According to ML-r2SCAN meta-GGA, BaAl4V2O12 (space group I4/m) has a shear wave velocity of 3.9 km s⁻¹. According to ML-r2SCAN meta-GGA, ordered Ba1.5Sr0.5In (space group Pmc21) has an interband imaginary permittivity ε″ at 1 eV of 22. At the ML-r2SCAN+rVV10 level, Rb2ZrSe3 (space group Cmcm) shows a vibrational free energy at 1000 K of -528 meV/atom. According to ML-r2SCAN meta-GGA, La2Zn2Sn3 (space group Cmcm) has an elastic stiffness constant C12 of 42 GPa.